Surrogate-model predictions

{"compound": "TaB(001)/YAg(110)", "method": "surrogate r2SCAN+rVV10", "work of interfacial separation [J/m^2]": 3.04}
{"compound": "MnPd(001)/IrSi(011)", "method": "surrogate r2SCAN+rVV10", "work of interfacial separation [J/m^2]": 3.48}
{"compound": "P63/mmc Dy(10-11) on Pm-3m LuPd(110)", "method": "surrogate r2SCAN+rVV10", "work of interfacial separation [J/m^2]": 2.2}
{"compound": "PtSb(10-10)/CoSn2(100)", "method": "surrogate r2SCAN+rVV10", "work of interfacial separation [J/m^2]": 1.21}
{"compound": "P4/nmm LaOF(100) on Pnma Sb2Se3(100)", "method": "surrogate r2SCAN+rVV10", "work of interfacial separation [J/m^2]": 0.43}
{"compound": "LaGa2(10-12)/Th(111)", "method": "surrogate r2SCAN+rVV10", "work of interfacial separation [J/m^2]": 2.35}
{"compound": "CuS(0001)/CoSn2(100)", "method": "surrogate r2SCAN+rVV10", "work of interfacial separation [J/m^2]": 1.38}
{"compound": "Ag(111)/FePt(101)", "method": "surrogate r2SCAN+rVV10", "work of interfacial separation [J/m^2]": 2.56}
{"compound": "TiIr3(100)/LuMg(110)", "method": "surrogate r2SCAN+rVV10", "work of interfacial separation [J/m^2]": 4.75}
{"compound": "TiB2(0001)/ScAl3C3(0001)", "method": "surrogate r2SCAN+rVV10", "remark": "this method failed a lab check: work of separation", "work of interfacial separation [J/m^2]": 2.23}
{"compound": "MgAl2C2(0001)/BeS(111)B", "method": "surrogate r2SCAN+rVV10", "work of interfacial separation [J/m^2]": 1.67}
{"compound": "LuRh2(100)/Ni2Ge(100)", "method": "surrogate r2SCAN+rVV10", "work of interfacial separation [J/m^2]": 3.36}
{"compound": "Ac(111)/NiAs(10-11)", "method": "surrogate r2SCAN+rVV10", "work of interfacial separation [J/m^2]": 2.8}
{"compound": "CdZnTe2(112) [zincblende (110)]/RbErS2(10-14)", "method": "surrogate r2SCAN+rVV10", "work of interfacial separation [J/m^2]": 0.4}
{"compound": "Os(0001)/FePt(101)", "method": "surrogate r2SCAN+rVV10", "work of interfacial separation [J/m^2]": 5.2}
{"compound": "tetragonal BaTiO3(110)/Ba2SnO4(001)", "method": "surrogate r2SCAN+rVV10", "work of interfacial separation [J/m^2]": 0.66}